Ni2MnAg (R-3m) | ML-r2SCAN meta-GGA | interband contribution to ε$_{2}$ at 3 eV: 12
Ba5MgGa4 (P4/mmm) | ML-r2SCAN meta-GGA | interband contribution to ε$_{2}$ at 3 eV: 4.6
cubic Ir$_{3}$EuC (Pm$\bar{3}$m, cubic) | ML-r2SCAN meta-GGA | interband contribution to ε$_{2}$ at 3 eV: 16
cubic Au$_{5}$Sn$_{8}$Cu$_{8}$Ca$_{10}$Ba (I$\bar{4}$3m, cubic) | ML-r2SCAN meta-GGA | interband contribution to ε$_{2}$ at 3 eV: 11
rhombohedral Ga$_{2}$Ni$_{7}$La$_{3}$ (R$\bar{3}$m, rhombohedral) | ML-r2SCAN meta-GGA | interband contribution to ε$_{2}$ at 3 eV: 15
hexagonal Al$_{3}$Sc$_{5}$Sr (P6$_{3}$/mcm, hexagonal) | ML-r2SCAN meta-GGA | interband contribution to ε$_{2}$ at 3 eV: 10
Ba2Sr6Zn7Ge8Au21 (Pmmn) | ML-r2SCAN meta-GGA | interband contribution to ε$_{2}$ at 3 eV: 11
orthorhombic Rh$_{4}$NiY$_{2}$B$_{4}$ (Fmmm, orthorhombic) | ML-r2SCAN meta-GGA | interband contribution to ε$_{2}$ at 3 eV: 11
monoclinic Ga$_{3}$CuLa$_{3}$ (C2/m, monoclinic) | ML-r2SCAN meta-GGA | interband contribution to ε$_{2}$ at 3 eV: 10
orthorhombic In$_{6}$Pd$_{6}$Ba (Immm, orthorhombic) | ML-r2SCAN meta-GGA | interband contribution to ε$_{2}$ at 3 eV: 10
monoclinic ZrHf$_{2}$Sr$_{3}$As$_{6}$ (C2/m, monoclinic) | ML-r2SCAN meta-GGA | interband contribution to ε$_{2}$ at 3 eV: 6.6
orthorhombic AlSnLi (Pbcm, orthorhombic) | ML-r2SCAN meta-GGA | interband contribution to ε$_{2}$ at 3 eV: 24
orthorhombic Sn$_{2}$CrHf (Pmma, orthorhombic) | ML-r2SCAN meta-GGA | interband contribution to ε$_{2}$ at 3 eV: 17
Au3Zn (Cmce) | ML-r2SCAN meta-GGA | interband contribution to ε$_{2}$ at 3 eV: 8
tetragonal VY$_{2}$Si$_{3}$ (P4$_{2}$/nmc, tetragonal) | ML-r2SCAN meta-GGA | interband contribution to ε$_{2}$ at 3 eV: 14
monoclinic Au$_{6}$SnMg$_{3}$YBa$_{2}$ (Pm, monoclinic) | ML-r2SCAN meta-GGA | interband contribution to ε$_{2}$ at 3 eV: 8